Estimated by a model fitted to DFT

Compound, Symmetry, Case, Method, Result
LaAlO3, R-3c, "As_int, q = +1, rhombohedral", ML-estimated r2SCAN, migration enthalpy 1.32 eV
YF3, -, "+1 state of Ga_i, orthorhombic", surrogate HSE06, activation energy for migration 0.85 eV
SiGe, -, "Nb in interstitial configuration in charge state +2, ordered zinc-blende", estimated r2SCAN, long-range migration barrier 2.03 eV
cubic BN, -, interstitially diffusing Y in charge state +3, ML-HSE06, migration barrier 2.56 eV
SiC, P63mc, "Hf hopping via vacancies, 4H, on Si's site, paired with a vacancy of Si, charge +4", ML-predicted r2SCAN, energy barrier for diffusion (excluding formation) 3.97 eV
orthorhombic Si2N2O, -, 0 state of interstitial Mo atoms, ML-estimated r2SCAN, activation energy for migration 0.72 eV
Si3N4, P63/m, "migration of interstitial carbon, β-phase, charge -2", ML-predicted HSE06, long-range migration barrier 1.08 eV
θ-Al2O3, -, W on interstitial sites in the 0 charge state, estimated HSE06, migration energy 0.85 eV